Estimates from a network trained on simulations for real and hypothetical materials:

crystal; space group; functional; imaginary part of the interband dielectric function at 1.5 eV
Li2Ca2Ti2SbAs3Pt8; P21/m; ML-r2SCAN meta-GGA; 22.6